The numbers that follow are not calculations or measurements: all are machine-learned estimates of what the specified method would give. Some random noise has been added.

Our ML-estimated DFT-r2SCAN estimate of the solute segregation energy (energy with the dopant at its preferred interface site less that with it in the semiconductor) for carbon occupying one Ge site at the Ge(001) face beneath a layer of Ni<sub>3</sub>Ge (Cu3Au type) (remark: an idealized interface) is -1.8 eV.
The ML-estimated DFT-r2SCAN dopant segregation energy (best interface site relative to the semiconductor interior, negative if the interface is preferred) for an extra carbon atom between lattice sites located at the Ge(111)/Os boundary (remark: an idealized interface) is about -2.7 eV.
Going by ML-estimated DFT-r2SCAN, the segregation energy for carbon at a site normally held by Si at the junction of LaGe and Si(001) (remark: an idealized interface) should be about -0.3 eV.
For reference, the ML-estimated DFT-r2SCAN interface segregation energy (lowest-energy interface site minus semiconductor bulk site) for the F_i defect at the buried interface of YAu-covered Si(110) (remark: an idealized interface) is about -2.00 eV.
[ML-estimated DFT-r2SCAN] The best-site segregation energy (interface minus semiconductor interior) for an interface between ScNi<sub>2</sub>Ga (relaxed from COD 1523490) and Si(001) containing an extra oxygen atom between lattice sites (remark: an idealized interface) is -0.78 eV.
Method: ML-estimated DFT-r2SCAN; property: best-site segregation energy (interface minus semiconductor interior); structure: the boron-on-Ge substitution at the Ge(001) face beneath a layer of CaSi (remark: an idealized interface); value: about -0.6 eV.
If you need the interface segregation energy (lowest-energy interface site minus semiconductor bulk site) for the nitrogen interstitial located at the Si(001)/Os boundary (remark: an idealized interface), ML-estimated DFT-r2SCAN gives about -2.4 eV.
